{"compound": "BaP₈", "space_group": "P1̄", "system": "O atom occupying a P lattice site", "method": "ML-DD-RSH-CAM", "remark": "further charges may be stable", "(0/1-) defect level above the top of the valence band [eV]": 0.77}